Estimates, from a fitted model

# ML-estimated fundamental band gap [eV]; ML-estimated linear thermal expansivity [10⁻⁶/K]; ML-estimated Debye temperature [K]
RbClMoO3: 3.32, 32.1, 208
Sm2(WO4)3: 4.02, 7.7, 297
Ga5TaCa4O14: 4.92, 6.7, 374
C3SBrN2: 2.76, 26.6, 188
Na4BiSi2Se6: 1.86, 21.9, 194
Sr0.98Cu0.02ZnO2: 3.62, 12.2, 398
ZrCa6Se8: 2.31, 14.7, 276
NaK2P: 1.15, 36.0, 254
Sn4Zn2Nb2Li4O17: 3.83, 11.6, 478
Cs2Te0.96Sn0.04Br6: 2.18, 40.8, 120
CuAl3Te5: 2.09, 8.1, 223
ZnNdAs2PO6: 3.40, 10.9, 325
Gd3KSiO7: 5.78, 10.1, 399
HgN2Zn2: 1.17, 13.8, 267
ZnBeGe2As4: 1.36, 6.9, 370
LiFe0.01Ga0.99I3: 2.44, 29.4, 130